Estimates, from a fitted model

compound | ML-estimated electron effective mass [m₀]
CaSb = 0.265
Cd2Si = 0.155
Cd0.75Cu0.7In1.1Sn0.45O4 = 0.65
Li2.6As0.6Te0.4 (Fm-3m) = 0.471
BaH2PtO4 = 1.65
Tl0.06Ag0.94Br (Fm-3m) = 0.304
SbI (antimony monoiodide) = 0.221
Na4Mg3BeSb4 = 0.476
Sr1.45Al0.671In0.429Sn0.45O4 = 0.449
Ca3.6Cd0.4Se4 = 0.466
NaSc5S8 = 0.80
Cd1.15In1.53Y0.17Sn0.15O4 = 0.232
Ba3Ge12Bi2O30 = 1.02
K4As3 = 0.346
Ag2Sb8Al3 = 0.235
ZnSnO2 (I-42d) = 0.69